Values estimated by a neural network for possibly hypothetical materials (not calculations)

Formula  Symmetry  Functional  Static dielectric constant
Y₂MnFeO₆ (yttrium manganese iron oxide)  #4  ML-r²SCAN+U and HSE06  19.9
BaMoO₄ (barium molybdenum oxide)  #88  ML-HSE06 hybrid DFT  9.5
Sn₄BiO₇ (tin bismuth oxide)  #4  ML-r²SCAN and HSE06  17.7
BaZnIr₄O₈ (barium zinc iridium oxide)  #26  ML-PBE0  13.3
Cs₂RbGa₉ intermetallic  #119  ML-r2SCAN meta-GGA  30.4
ZnHfF₆ (zinc hafnium fluoride)  #148  ML-r²SCAN and HSE06  6.7
NiF3  Pbcn  ML-r²SCAN+U and HSE06  5.76
SrSmGd₂Cu₂TaO₁₀  #2  ML-r²SCAN+U, with HSE06's ε∞  26.2
BaFe2GeSe6  P21212  ML-r2SCAN meta-GGA  14.5
MnSc2TiO6  R3  ML-r²SCAN+U and HSE06  21.0
Ba8Na2V3Ga3O24  Aea2  ML-r2SCAN meta-GGA  14.6
Nb₂VAg₃F₁₈ (niobium vanadium silver fluoride)  #146  ML-r²SCAN and HSE06  7.6
CaGeP₂  #122  ML-r2SCAN meta-GGA  18.3
MgSeO4·3H2O  P213  ML-r²SCANh  5.14
Sr₂CoInO₅ (strontium cobalt indium oxide)  #36  ML-r²SCAN, with HSE06's ε∞  15.7
Cs12H18Pd3Rh4O12  C2/m  ML-r2SCAN meta-GGA  9.9
Fe₄AlGeO₈  #8  ML-r²SCAN+U, with HSE06's ε∞  13.3
ScInFeNiO₅  #187  ML-r2SCAN meta-GGA  14.8
Na₁₆TiGe₇P₁₆  #2  ML-r²SCAN and r²SCAN+rVV10  13.1
Ba₃ZnSiIrO₈  #142  ML-PBEsol+U  19.1
Li3PoO3(OH)  P21/m  ML-r2SCAN meta-GGA  8.1
NaLi₃Mg₂Cl₄F₄  #46  ML-r2SCAN meta-GGA  8.6
LaBiO2Se  Amm2  ML-HSE06 hybrid DFT  41.3
BaCrBr₅ (barium chromium bromide)  #19  ML-r²SCAN+U and HSE06  7.9
KGaSe₂ (potassium gallium selenide)  #15  ML-r2SCAN meta-GGA  8.6
Ba₅Tl₄Ga₆B₂₄H₂₆  #76  ML-r2SCAN meta-GGA  12.5
Li₂LaNbMoO₈  #1  ML-r²SCANh  13.7
ScLaO₃ (scandium lanthanum oxide)  #194  ML-r2SCAN meta-GGA  31.6
Ca₃ScP₃ (calcium scandium phosphide)  #161  ML-r²SCAN+rVV10  20.6
Ca₅Sb₃H  #193  ML-r²SCAN and r²SCAN+rVV10  23.3
CdZnAlAsSe2  P2  ML-r2SCAN meta-GGA  10.2
Ba₃As₂P  #189  ML-r²SCAN and r²SCAN+rVV10  12.7